Estimates, from a fitted model

# ML-estimated high-frequency dielectric constant; ML-estimated thermal conductivity λ [W/(m K)]; ML-estimated forbidden gap [eV]; ML-estimated bulk modulus [GPa]
Al$_{0.64}$In$_{0.13}$Ga$_{0.069}$C$_{0.161}$N: 4.18 5.2 4.19 149
SmTlS3: 6.9 0.98 1.92 48.5
cubic Pb$_{2.97}$Te$_{0.03}$MgNb$_2$O$_9$ (Pm$\bar{3}$m): 5.9 1.41 3.44 102
CoSiW$_3$O$_{12}$: 4.41 2.44 2.61 111
CdEu$_2$O$_4$: 4.42 3.96 3.40 128
HgCr$_{1.9}$Ga$_{0.1}$S$_4$: 8.2 2.26 1.35 93
SrScFeO4: 4.61 4.28 2.25 148
Hf$_2$N$_2$O: 6.2 9.7 2.90 213